Machine-learning estimates, not calculations

Within ML-estimated HSE06, Cd at a site normally held by Hf paired with one Y atom in place of a host Hf atom at nearest-neighbour distance in monoclinic HfO2 in P21/c is found to have a fixed-charge binding energy (q = +1) of 0.74 eV.

Within ML-estimated HSE06, a nearest-neighbor pair of La substituting for C and Al at a C site in 4H-SiC (remark: shallow levels aren't counted) is found to have a location of ε(+3/+2) above the valence band edge of 0.43 eV.

Within ML-estimated HSE06, a nearest-neighbor pair of an Y_Al substitution and Fe in place of one Al atom in corundum (Al2O3) (remark: shallow levels aren't counted) is found to have a transition level below conduction band (-1/-2) of 0.76 eV.

Within surrogate HSE06, a complex of F at a N site and W replacing a Ga atom in wurtzite GaN is found to have a binding energy (attraction positive) for F_N(+1) + W_Ga(+1) → F_N–W_Ga(+2) of 0.54 eV.